Surrogate-model predictions

Compound  Functional  Remark  Interfacial work of separation [J/m²]
In(101) with an Ag2F(10-10) overlayer  ML-r²SCAN+rVV10  -  1.5
RbTbSe2(0001) with a Ni3P(101) overlayer  ML-r²SCAN+rVV10  this method failed a lab check: work of separation  0.5
Ni(111) on PdCoO2(01−12) (delafossite structure)  ML-r²SCAN+rVV10  this method has passed no lab check, and failed one on pairs that react  2.7
SiO2(001) (I-42d) with an AuZn(100) overlayer  ML-r²SCAN+rVV10  this method failed a lab check: work of separation  1.8
ZnAs2(100) with a HoN(100) overlayer  ML-r²SCAN+rVV10  -  0.8
P4/mmm FeNi(001) on P42/mnm MoO2(001)  ML-r²SCAN+rVV10  -  2.7
Pm-3m LuPd(110) on Pna21 MgSiN2(010)  ML-r²SCAN+rVV10  this method failed a lab check: work of separation  2.1
R-3m Bi(01-12) on P-62m NaO(10-10)  ML-r²SCAN+rVV10  this method failed a lab check: work of separation  0.6
Cmcm Fe3Al2Si4(010) on R-3m As(0001)  ML-r²SCAN+rVV10  -  1.8
CdBr2(0001) [4H polytype] with a Bi(0001) overlayer  ML-r²SCAN+rVV10  this method failed a lab check: work of separation  0.2
Ta(110)/C49-structured ZrSi2(001)  ML-r²SCAN+rVV10  this method has passed no lab check, and failed one on pairs that react  3.7
SrTe(100) with a ScNbO4(11-1) overlayer  ML-r²SCAN+rVV10  -  0.7
Pb(111) with a LaH2(111) overlayer  ML-r²SCAN+rVV10  -  1.1
P4/mmm NbRu(110) on Fm-3m SrF2(111)  ML-r²SCAN+rVV10  this method failed a lab check: work of separation  1.1
ZnGa2O4(100) with a Ru(10-10) overlayer  ML-r²SCAN+rVV10  this method failed a lab check: work of separation  2.2
Ir(111)/thortveitite-structured Sc2Si2O7(110)  ML-r²SCAN+rVV10  this method failed a lab check: a work of adhesion's change between two substrates  1
C2/c SnNb2O6(100) on P3221 SiO2(10-10)  ML-r²SCAN+rVV10  -  2
Tm2O2S(0001) with a ZnF2(100) overlayer  ML-r²SCAN+rVV10  -  1.2
P-6m2 ZrTe(10-11) on F-43m GaSb(110)  ML-r²SCAN+rVV10  this method failed a lab check: work of separation  1.6
P63/mmc Mo2GaC(0001) on P6/mmm YGa2(0001)  ML-r²SCAN+rVV10  -  3.7
Y(0001)/rhombohedral MoB2-structured MoB2(10−14)  ML-r²SCAN+rVV10  this method has passed no lab check, and failed one on pairs that react  3.6
Sn(100) on Ta-ended Ta2AlC(0001) (211 MAX structure)  ML-r²SCAN+rVV10  this method has passed no lab check, and failed one on pairs that react  3.2
Sc3InN(100) with a V(110) overlayer  ML-r²SCAN+rVV10  -  3.1
MgAg(110) with a BaMoO3(100) overlayer  ML-r²SCAN+rVV10  -  1.4
FePt(001) with a PtAl(110) overlayer  ML-r²SCAN+rVV10  -  3.7
Ta2Ni(101) with a Pd(100) overlayer  ML-r²SCAN+rVV10  -  5.2
V3S(110) with a TaNi2(110) overlayer  ML-r²SCAN+rVV10  -  3.8
Pt(100) with a ZrB2(0001) overlayer  ML-r²SCAN+rVV10  -  6.7
ZrSiO4(100) with a CaSO4(001) overlayer  ML-r²SCAN+rVV10  -  0.5
hexagonal NbN(10-10) with a Nb2Se3(10-1) overlayer  ML-r²SCAN+rVV10  -  0.4
P21/m Pt6Si5(001) on R-3m Pt3Te4(0001)  ML-r²SCAN+rVV10  -  1.4
Ag2MoO4(110) with a Mo3Al2C(110) overlayer  ML-r²SCAN+rVV10  this method failed a lab check: work of separation  2.5